Machine-learning estimates, not calculations

Crystal, Functional, Remark, Result
C2/m Ni3Sn4(100) on Fd-3m HfMo2(100), ML-predicted r2SCAN+rVV10, -, work of interfacial separation 4 J/m^2
tetragonal indium bismuthide (001) grown on cubic ScNi2(100), ML-predicted r2SCAN+rVV10, -, work of interfacial separation 2.1 J/m^2
Pnma GeSe(100) on Fm-3m CdF2(111), ML-predicted r2SCAN+rVV10, -, work of interfacial separation 0.4 J/m^2
tetragonal Ta2Ni(110) grown on cubic neodymium monoselenide (100), ML-predicted r2SCAN+rVV10, -, work of interfacial separation 2.6 J/m^2
P63/mmc CrSb(10-10) on Pm-3m FeRh(100), ML-predicted r2SCAN+rVV10, -, work of interfacial separation 2.8 J/m^2
Pm-3m SmRh(100) on Fm-3m HfC(100), ML-predicted r2SCAN+rVV10, -, work of interfacial separation 3.2 J/m^2
P63mc ZnS(10-10) [4H polytype] on Pmmm KAuO2(010), ML-predicted r2SCAN+rVV10, -, work of interfacial separation 0.3 J/m^2
lanthanum aluminate (11−20)/copper(001) interface, ML-predicted r2SCAN+rVV10, this method failed a lab check: a work of adhesion's change between two substrates, work of separation (WoS) 1.2 J/m^2
orthorhombic zinc chloride (010) grown on cubic rubidium hydride (110), ML-predicted r2SCAN+rVV10, -, work of interfacial separation 1.1 J/m^2
cubic V3Sb(111) grown on rhombohedral RbSmS2(0001), ML-predicted r2SCAN+rVV10, this method failed a lab check: work of separation, work of interfacial separation 0.4 J/m^2
rhombohedral LaCuO2(01-12) grown on tetragonal copper(I) sulfide (101), ML-predicted r2SCAN+rVV10, -, work of interfacial separation 0.7 J/m^2
orthorhombic CaAg(010) grown on trigonal Hf2N2S(0001), ML-predicted r2SCAN+rVV10, this method failed a lab check: work of separation, work of interfacial separation 1.2 J/m^2
orthorhombic molybdenum trioxide (100) grown on tetragonal AlGaAs2(100) [zincblende (110)], ML-predicted r2SCAN+rVV10, -, work of interfacial separation 0.9 J/m^2
hexagonal magnesium(0001) grown on cubic niobium-germanium(100), ML-predicted r2SCAN+rVV10, -, work of interfacial separation 2.1 J/m^2
Fm-3m MnO(100) on Pnnm RuSb2(110), ML-predicted r2SCAN+rVV10, -, work of interfacial separation 0.8 J/m^2
cubic V3Sn(100) grown on orthorhombic titanium monosilicide (110), ML-predicted r2SCAN+rVV10, -, work of interfacial separation 4 J/m^2
cubic HfMo2(111) grown on rhombohedral alumina(01-12), ML-predicted r2SCAN+rVV10, this method failed a lab check: work of separation, work of interfacial separation 2.2 J/m^2
tetragonal ruthenium dioxide (110) grown on cubic CsHgF3(100), ML-predicted r2SCAN+rVV10, this method failed a lab check: work of separation, work of interfacial separation 1.3 J/m^2
Pm-3m LaZn(100) on P-421c Pd4Se(110), ML-predicted r2SCAN+rVV10, -, work of interfacial separation 4.1 J/m^2
diamond-structured carbon(110)/zinc(0001) interface, ML-predicted r2SCAN+rVV10, this method failed its lab check, work of separation (WoS) 2.5 J/m^2
orthorhombic tungsten diphosphide (021) grown on orthorhombic Ru2Si(100), ML-predicted r2SCAN+rVV10, -, work of interfacial separation 4.6 J/m^2
hexagonal magnesium diboride (10-10) grown on cubic gold(100), ML-predicted r2SCAN+rVV10, -, work of interfacial separation 2.6 J/m^2
orthorhombic CaTi2O4(021) grown on hexagonal Ti2GaC(0001), ML-predicted r2SCAN+rVV10, -, work of interfacial separation 3.5 J/m^2
silicon carbide (111)A (F-43m) grown on tetragonal rubidium tetrafluoroaluminate (100), ML-predicted r2SCAN+rVV10, -, work of interfacial separation 1 J/m^2